Estimated by a model fitted to DFT

compound	theory	remark	work per unit area to separate the interface into two free surfaces [J m⁻²]
Fm-3m ZrO$_2$ (110) with a P2/c InTaO$_4$ (010) overlayer	ML-estimated r2SCAN+rVV10	-	1.77
P-6m2 MoP(0001) on I4/mmm KrF2(101)	ML-estimated r2SCAN+rVV10	this method failed a lab check: work of separation	5.1